Task: estimate the ML-r2SCAN result for BSnSP [I212121].
Answer: electron effective mass m* 0.37 m0